Machine-learning estimates for real and hypothetical materials:

* Sr2CuIn2 (C2/m): ML-DFT (r2SCAN) bulk modulus K 35.5 GPa
* RbSiSe3 (P-1): ML-r2SCAN+rVV10 bulk modulus K 17.0 GPa